Rough figures, taken from calculations and perturbed at random

m-hafnium oxide, (N(i) + Sn(Hf)) complex / approximate HSE06 hybrid DFT (remark: N_i can rearrange into a lower defect) / binding energy (positive if they attract) (Sn_Hf(0) + N_i(-1) → Sn_Hf–N_i(-1)): -0.04 eV